ML-r²SCAN gives Ba2ZnAsP [P2_1/m] (absolute temperature 300 K) a κ_lat without phonon-isotope scattering of 1.75 W/(m·K).
an ML model of the study of a defect (r2SCAN+rVV10, against HSE06's band edges) gives interstitial Ag in MgTe [F-43m] (remark: further charges may be stable) a defect formation enthalpy at mid-gap EF under the growth conditions most favourable to the defect of 1.02 eV.
ML-r²SCAN gives BaMo2Te4 [C2] (remark: without LO-TO splitting) a highest-frequency Γ mode without LO–TO splitting of 251 cm⁻¹.
ML-r²SCAN gives In21As7Si7Se65 glass (remark: a learned potential made the glass) a static relative permittivity of 13.7.
ML-r2SCAN+rVV10 gives Sc5YTe6 [C2/m] an estimated E_gap of 0.00 eV.
ML-r2SCAN+rVV10 predicts that 53.1SiO2–23.5La2O3–16HfO2–7.4TiO2 glass (mol%) (remark: a learned potential made the glass) has a formation energy E_f of -3.44 eV/atom.
ML-r²SCAN gives the interface between NbRu and a-Al2O3, with 7 interfacial O atoms per nm² (remark: a learned potential made the glass) an unrelaxed work of separation of 2.28 J m⁻².
ML-HSE06+SOC gives In0.75Ga0.25As/GaAs0.8125P0.1875 on AlAs0.5625P0.4375(001) (remark: this method failed a lab check) a VBO (In0.75Ga0.25As relative to GaAs0.8125P0.1875) of 0.40 eV.